These calculated values have been blurred a little, so none is exact.

Estimated shift in the Schottky barrier for electrons for P for Si in plane 5 (site 1, with 2 Ge and 2 Si as neighbours) at a contact of amorphous Ti0.33(Si,Ge)0.67 on Si0.5Ge0.5, sample 2 (approximate HSE06 + SOC): -1.31 eV.
When the Zn_Cu–Zn_Cu pair in dicopper oxide (No. 224) is treated with approximate hybrid DFT (HSE06), the pair binding energy for neutral defects (energy released on pairing) is 0.7 eV.
We report the approximate r2SCAN with HSE06 band edges Schottky barrier Φn for 6H-SiC (0001) with a Hf2Pd overlayer (remark: this method failed its lab check) as 0.88 eV.
Next is the C_O–F_O pair in α-aluminium oxide, where approximate hybrid DFT (HSE06) puts the metastable Ec − ε(2-/3-) at about 1.21 eV.
For the Hf_Zr–N_O pair in m-zirconium oxide, approximate hybrid DFT (HSE06) gives the pair binding energy for neutral defects (energy released on pairing) as about 0.4 eV.
Modelling the Ge/Si(001) heterojunction with approximate hybrid DFT (HSE06), one finds that the conduction-band edge of Ge above that of Si is about 0.23 eV.
